Surrogate-model predictions

wurtzite GaN, one Cu atom in an interstitial position paired with Hf at a site normally held by Ga at nearest-neighbour distance by ML-HSE06 -> binding energy with the Fermi level at the conduction band's bottom 1.08 eV
3C-SiC, complex of Sb on the C site and a missing Si atom by ML-predicted HSE06 -> complex binding energy with E_F at the valence band's top 3.17 eV
α-quartz SiO2, Li on Si's site next to interstitial N by ML-predicted HSE06 -> reaction energy gain for Li_Si(-2) + N_i(0) → Li_Si–N_i(-2) 2.99 eV
wurtzite ZnO, Y at a Zn site beside a Te atom occupying an O site by surrogate HSE06 -> binding energy (positive if they attract) (Te_O(0) + Y_Zn(+1) → Te_O–Y_Zn(+1)) 0.03 eV